Learned estimates of DFT results for real and hypothetical materials (not simulated directly):

cubic Ta (110)/tetragonal In2S3 (001) interface by ML-r2SCAN+rVV10 with HSE06 band edges (remark: this method failed a lab check) -> φBp 1.84 eV
Pm-3m RuAl(100) on Cc Cu2GeSe3(010) by ML-r2SCAN+rVV10 with HSE06 band edges (remark: this method failed a lab check) -> φBp 0.56 eV
Pm-3m YMg(110) on P-4m2 InGaAs2(001) [zincblende (100)] by ML-r2SCAN+rVV10 with HSE06 band edges (remark: this method failed a lab check) -> φBp 0.54 eV
Im-3m Nb(110) on I4/mmm BaO2(001), fit 2 by ML-r2SCAN+rVV10 with HSE06 band edges (remark: this method failed a lab check) -> φBp 1.66 eV